Estimates for ideal, clean interfaces

bcc Ta(110) covered by tetragonal TiSb$_2$(110)
functional: ML-estimated r2SCAN+rVV10
separation work: 3.41 J/m2

Cmcm YSi(111) on P21/m ZrSe3(001)
functional: ML-estimated r2SCAN+rVV10
remark: this method failed a lab check: work of separation
separation work: 1.14 J/m2

cubic YPd$_3$(100) covered by tetragonal NbP(001)
functional: ML-estimated r2SCAN+rVV10
separation work: 4.14 J/m2

Ga(010) on TaB(101) (CrB structure)
functional: ML-estimated r2SCAN+rVV10
remark: this method has passed no lab check, and failed one on pairs that react
ideal work of separation (W$_{sep}$): 2.85 J/m2

cubic antiperovskite Ca$_3$PN(110) covered by tetragonal FePd(101)
functional: ML-estimated r2SCAN+rVV10
remark: this method failed a lab check: work of separation
separation work: 1.34 J/m2

hexagonal MgB$_2$(10-10) covered by α2-Ti$_3$Al(10-10)
functional: ML-estimated r2SCAN+rVV10
separation work: 5.34 J/m2

Fe(110) coating on KTaO$_3$(110)
functional: ML-estimated r2SCAN+rVV10
remark: this method failed a lab check: a work of adhesion's change between two substrates
ideal work of separation (W$_{sep}$): 1.24 J/m2

tetragonal SnO$_2$(110) covered by α-Pt$_2$Si(101)
functional: ML-estimated r2SCAN+rVV10
remark: this method failed a lab check: work of separation
separation work: 1.48 J/m2